crystal  symmetry  case  method  WF [eV]
Ta<sub>2</sub>WOs(331) slab  Fm-3m, cubic  -  ML-r2SCAN meta-GGA  4.40
Ti3GaB5  P-62m  (30-32) surface  ML-r2SCAN meta-GGA  4.21
CrOs<sub>2</sub>(101) slab  P4/mmm, tetragonal  -  ML-r2SCAN meta-GGA  4.73
Cu<sub>3</sub>Nb<sub>8</sub>S<sub>16</sub>(001) slab  Pmna, orthorhombic  -  ML-r²SCAN+rVV10  5.34
AlSiNi<sub>3</sub>Pt<sub>7</sub>(213) slab  I4mm, tetragonal  -  ML-r2SCAN meta-GGA  5.04
Tl<sub>2</sub>WN<sub>2</sub>(001) slab  I4/mmm, tetragonal  -  ML-r²SCAN+rVV10  3.28
Na<sub>3</sub>BeBi(101) slab  P2<sub>1</sub>/m, monoclinic  -  ML-r²SCAN+rVV10  2.52
NiIr<sub>3</sub>(0001) slab  P6<sub>3</sub>/mmc, hexagonal  -  ML-r2SCAN meta-GGA  5.41
Ba<sub>2</sub>AlGaSnIrN<sub>2</sub>(0001) slab  P3m1, trigonal  -  ML-r²SCAN+rVV10  2.47
LaZr2C4  C2/m  (151) surface  ML-r²SCAN+rVV10  2.84
Ca<sub>4</sub>Sn<sub>3</sub>O(111) slab  P4/nmm, tetragonal  -  ML-DFT (PBEsol)  3.28
VRuP(11-21) slab  P-62m, hexagonal  -  ML-r2SCAN meta-GGA  4.49
Nd2Rh4In3  Cmce  (021) surface  ML-r2SCAN meta-GGA  3.59
Mn7Sr9  I4/mmm  (111) surface  ML-r2SCAN meta-GGA  2.59
CaAg3Sb  Cmcm  (011) surface  ML-r2SCAN meta-GGA  3.98
Pd<sub>3</sub>Nb<sub>2</sub>Ge<sub>4</sub>(100) slab  Im-3, cubic  -  ML-r2SCAN meta-GGA  4.59